ML estimates for known or invented materials (not calculations).

| formula | symmetry | system | theory | remark | result |
|---|---|---|---|---|---|
| monoclinic Ir2 Pt3 Ti4 | C2/m | - | ML-r2SCAN | - | bulk modulus B0 224 GPa |
| orthorhombic K1 S3 U1 | Pnma | F_S center, at the chemical potential limit most favorable to the defect | ML-r²SCAN with HSE06 band edges | further charges may be stable | ΔHf (EF = E_VBM + Eg/2) 0.38 eV |
| tetragonal La3 Mg14 Sc1 Zn7 | P4/mmm | (101) face | ML-RPBE | - | E_ads(C) from RPBE 2.02 eV |
| Na2VSi2O7 | C2/c | - | ML-r²SCAN+U and HSE06 | - | high-frequency dielectric constant ε∞ 2.90 |
| tetragonal Be1 F1 P1 Sr1 | P4/nmm | - | ML-HSE06 | - | predicted electronic band gap 1.99 eV |
| La0.5Bi0.5YO3/BaSn0.25Ti0.75O3 heterostructure (substrate: SrSn0.5Ti0.5O3(001)) | - | - | an ML model of a dielectric-dependent hybrid + spin-orbit coupling | this method failed a lab check | conduction-band offset (BaSn0.25Ti0.75O3 minus La0.5Bi0.5YO3) -1.56 eV |
| β-Al0.25In0.25Ga1.5O3/β-Al0.75Ga1.25O3 on β-In0.5Ga1.5O3(001) | - | - | an ML model of a dielectric-dependent hybrid + spin-orbit coupling | this method failed a lab check | conduction-band offset (β-Al0.75Ga1.25O3 minus β-Al0.25In0.25Ga1.5O3) 0.50 eV |
| Pbam PbZrO3(100) on I-42d CuAlS2(101) | - | - | ML-r²SCAN+rVV10 with HSE06 band edges | - | valence-band offset (PbZrO3 minus CuAlS2) -0.38 eV |
| melt-quenched amorphous Sn0.52W0.41Ba0.07Ox | - | - | ML-r²SCAN+rVV10 | a learned potential made the glass | formation energy per atom (E_form) -2.03 eV atom⁻¹ |
| tetragonal P3 Tc1 | P42/mbc | V_Tc (q = 0) center, Tc-rich conditions | ML-r²SCAN+rVV10 | - | formation enthalpy 3.30 eV |
| NbPt2/diamond(110) interface | - | - | ML-r2SCAN | - | interfacial energy 4.42 J/m² |
| orthorhombic Mg1 Pt1 Y2 Zn4 | Amm2 | - | ML-r2SCAN | - | ωp 3.93 eV |
| Ni(111) on Si-ended RuSi(111) (caesium chloride structure) | - | - | ML-r²SCAN+rVV10 | this method failed a lab check | ideal work of separation (W_sep) 3.70 J/m² |
| Mg4Pt15Mn | P4/mmm | neutral Pt vacancy, Pt-rich | ML-r2SCAN | - | formation enthalpy 1.21 eV |
| cubic Ir | Fm-3m | dilute La solute | ML-r2SCAN | - | impurity solution energy relative to its pure element 1.77 eV |
| monoclinic Ag1 O8 Ru1 S2 | C2/m | - | ML-HSE06 | - | predicted electronic band gap 2.39 eV |
| orthorhombic Br1 N1 Ti1 | Pnma | - | ML-r²SCAN+rVV10 | - | hole mass 0.51 m₀ |
| Cmcm YSi(111) on P312 SrGeTeO6(11-20) | - | - | ML-r²SCAN+rVV10 | this method failed a lab check | separation work 3.25 J/m² |
| melt-quenched amorphous Y–B–N–H (8 at.% Y, 37 at.% B, 29 at.% N and 26 at.% H, ρ = 1.718 g/cm³) | - | - | ML-r²SCAN+rVV10 | a learned potential made the glass | Young's modulus 88 GPa |
| melt-quenched amorphous Ge–Si–Te–Se–S (8 at.% Ge, 19 at.% Si, 4 at.% Te, 48 at.% Se and 21 at.% S) | - | - | ML-HSE06 | a learned potential made the glass | predicted gap without tail states 2.64 eV |
| amorphous Sc70Cd30 oxide | - | - | an ML model of a learned potential | - | mass density ρm 4.08 g/cm³ |
| monoclinic Ce1 O4 W1 | P21/c | - | ML-r²SCAN+U | without LO-TO splitting | highest-frequency Γ mode without LO–TO splitting 789 1/cm |
| rhombohedral Ca4 Cd4 Sb4 Sr3 Te5 | R-3m | calculated at 300 K | ML-r²SCAN+rVV10 | - | isotopically pure κph 2.04 W/m-K |
| Fm-3m MgSe(100) on Pnnm RuSb2(110) | - | - | ML-r²SCAN+rVV10 with HSE06 band edges | - | valence-band offset (MgSe minus RuSb2) -0.75 eV |